ML estimates for possibly hypothetical materials

Crystal; Symmetry; Case; Theory; Remark; Result
PdTa on an a-ZrO2 substrate; -; -; ML-r2SCAN meta-GGA; a learned potential made the glass; unrelaxed work of separation 2.6 J m⁻²
Na2NpSnS4; P2/m, #10; -; ML-r2SCAN+rVV10; -; CBM effective mass 8 mₑ
CoNiPtGa; F-43m, #216; -; ML-r2SCAN meta-GGA; -; E_f -0.3 eV/atom
a-Zr0.66Si0.34O1.77N0.15; -; -; ML-r2SCAN meta-GGA; a learned potential made the glass; DC dielectric constant 16
VNi3(101) [I4/mmm]/Te(10-10) [P3121]; -; -; ML-r2SCAN+rVV10 with HSE06 band edges; this method failed a lab check; Schottky barrier height for electrons 0.2 eV
Co4InO8; C2/m, #12; (101)-oriented surface, from the bulk band edges; ML-HSE06 hybrid DFT; -; VBM depth below vacuum 7.2 eV
LaCuS2; P21/c; -; ML-HSE06 hybrid DFT; -; optical dielectric constant 7.3
MnRh2Be; Fm-3m, #225; -; ML-r2SCAN meta-GGA; -; incompressibility 205 GPa
AcPr2InBi2O9; C2/c, #15; -; ML-HSE06 hybrid DFT; 4f levels left out; predicted band gap 3.8 eV
amorphous SiO2/HfO2 stack with an oxide layer whose cations are 75% dysprosium and 25% radium; -; -; ML-r2SCAN meta-GGA; "a learned potential made the glass; this method failed a lab check; the HfO2 is largely crystalline"; ΔVT -0.60 V
Si/Si1−xGex (x = 0.25) interface, pseudomorphic on Si0.71875Ge0.28125(001); -; -; ML-HSE06 + spin-orbit coupling; this method failed a lab check; valence band offset (first layer relative to the second layer) -0.1 eV
film of PdGa5 on ZnTe(110); -; -; ML-r2SCAN meta-GGA; -; interfacial energy σ 0.5 J m⁻²